- MnNi$_6$V (P4/mmm): ML-r²SCAN ε$_2$^inter(1.5 eV) 55.9
- Y$_2$IrPt$_3$Si$_4$ (P-4m2): ML-r²SCAN ε$_2$^inter(1.5 eV) 18.2
- Nb$_5$Al$_{10}$Cr$_4$W$_2$ (C2/m): ML-r²SCAN ε$_2$^inter(1.5 eV) 32.0
- Ca$_8$AlZnAgAu$_3$ (Cc): ML-r²SCAN ε$_2$^inter(1.5 eV) 17.2
- IrPtZn$_2$ (Cmmm): ML-r²SCAN ε$_2$^inter(1.5 eV) 18.8
- LaNi$_3$ZnAl (P2/m): ML-r²SCAN ε$_2$^inter(1.5 eV) 22.0
- SrMg$_2$Au$_3$ (Cmcm): ML-r²SCAN ε$_2$^inter(1.5 eV) 21.4
- OPdPtAu (P-6m2): ML-r²SCAN ε$_2$^inter(1.5 eV) 19.6
- Ba$_{24}$Zn$_2$Rh$_5$Au$_2$ (Cm): ML-r²SCAN+rVV10 ε$_2$^inter(1.5 eV) 15.1
- MnNiCuAs$_2$ (I-4m2): ML-r²SCAN ε$_2$^inter(1.5 eV) 19.8
- Y6GeAs2H3 (C2/m): ML-r²SCAN+rVV10 ε$_2$^inter(1.5 eV) 8.2
- Mg$_6$Au$_2$Ge (P-3m1): ML-r²SCAN ε$_2$^inter(1.5 eV) 21.7
- Sr$_4$Pd$_3$Zr (Pmm2): ML-r²SCAN ε$_2$^inter(1.5 eV) 16.0
- La$_2$ZnIr$_3$Sb$_4$ (P-4m2): ML-r²SCAN ε$_2$^inter(1.5 eV) 14.7
- ZrTi$_2$B$_6$ (P6/mmm): ML-r²SCAN ε$_2$^inter(1.5 eV) 27.9
- ScLaPtGa (F-43m): ML-r²SCAN ε$_2$^inter(1.5 eV) 15.5
- K2CaSi2AgPd2 (I4/mmm): ML-r²SCAN ε$_2$^inter(1.5 eV) 9.2
- Sr$_3$LaZnSn$_3$ (Cm): ML-r²SCAN ε$_2$^inter(1.5 eV) 15.5
- Pd$_4$SnSb (F-43m): ML-r²SCAN ε$_2$^inter(1.5 eV) 24.0
- La3Ir2Co2Ge4 (Immm): ML-r²SCAN ε$_2$^inter(1.5 eV) 19.7
- CaCo$_2$Si$_2$ (P4/nmm): ML-r²SCAN ε$_2$^inter(1.5 eV) 21.7
- Ti$_4$Mg$_5$Pd$_2$ (P2/m): ML-r²SCAN ε$_2$^inter(1.5 eV) 30.1
- VMo2Sm9 (P4/mmm): ML-r²SCAN ε$_2$^inter(1.5 eV) 28.3
- NbFePt2 (P4/mmm): ML-r²SCAN ε$_2$^inter(1.5 eV) 40.4
- La$_2$Mg$_3$AuAl$_4$ (P-4m2): ML-r²SCAN ε$_2$^inter(1.5 eV) 26.3
- Be$_5$V$_{10}$Zn$_6$In$_5$Cu$_{10}$Rh$_4$ (P4/mmm): ML-r²SCAN ε$_2$^inter(1.5 eV) 31.4
- YNi3ZnAl (P2/m): ML-r²SCAN ε$_2$^inter(1.5 eV) 19.4
- Mg3PdIn2 (Cmmm): ML-r²SCAN ε$_2$^inter(1.5 eV) 26.8
- Sr$_2$Pd$_4$AgGa$_3$ (P-4m2): ML-r²SCAN ε$_2$^inter(1.5 eV) 17.0
- MnNi$_4$Al (C2/m): ML-r²SCAN ε$_2$^inter(1.5 eV) 26.4
- Al2ZrGa9 (P4/mmm): ML-r²SCAN ε$_2$^inter(1.5 eV) 49.2
- InGa$_7$Sn$_2$ (Cmmm): ML-r²SCAN ε$_2$^inter(1.5 eV) 47.8